Predictions of a model fitted to DFT for possibly hypothetical materials (not simulated directly):

[ML-r2SCAN+rVV10] glassy Si0.64Ta0.36O2.18 (remark: a learned potential made the glass): E-modulus = 69 GPa
[ML-r2SCAN meta-GGA] amorphous Co86B8Zr6 (remark: a learned potential made the glass; the modulus is about 15% above a fully relaxed glass's): E-modulus = 154 GPa
[ML-r2SCAN+rVV10] amorphous Ge32In17Se51 (remark: a learned potential made the glass): E-modulus = 33 GPa
[ML-r2SCAN+rVV10] glassy Zn0.73Mg0.27Ox (remark: a learned potential made the glass): E-modulus = 94 GPa
[ML-r2SCAN meta-GGA] melt-quenched amorphous Ga0.57La0.24B0.19 (remark: a learned potential made the glass; the modulus is about 15% above a fully relaxed glass's): E-modulus = 70 GPa
[ML-r2SCAN+rVV10] glassy C0.79Co0.21 (density 2.897 g/cm³) (remark: a learned potential made the glass): E-modulus = 463 GPa
[ML-r2SCAN+rVV10] amorphous In42Mg41Sn12Al5 oxide (remark: a learned potential made the glass): E-modulus = 120 GPa
[ML-r2SCAN+rVV10] glassy Si0.64Se0.27Ge0.09 (remark: a learned potential made the glass): E-modulus = 64 GPa
[ML-r2SCAN+rVV10] glassy P-Co (10 at.% Co, balance P, density 2.336 g/cm³) (remark: a learned potential made the glass): E-modulus = 85 GPa
[ML-r2SCAN+rVV10] glassy Mg0.67Ga0.28Zn0.05O1.14 (remark: a learned potential made the glass): E-modulus = 118 GPa
[ML-r2SCAN+rVV10] amorphous Zr69Co31 oxide (remark: a learned potential made the glass): E-modulus = 130 GPa
[ML-r2SCAN+rVV10] glassy zinc yttrium oxynitride (Zn0.7Y0.3O0.986N0.11) (remark: a learned potential made the glass): E-modulus = 96 GPa